Estimated by a model fitted to DFT

ML-predicted DFT-HSE06 predicts that the complex formed by Hf-site Y and Hf-site W in hafnia (HfO2) in Pca2_1 (remark: shallow levels aren't counted) has a (+/0) thermodynamic transition level above the valence band edge of 3.18 eV.

surrogate DFT-HSE06 predicts that the complex formed by C-site Zn and Si-site B in 4H-silicon carbide has a binding energy E_b (> 0 is attractive) for E_F at midgap of 1.04 eV.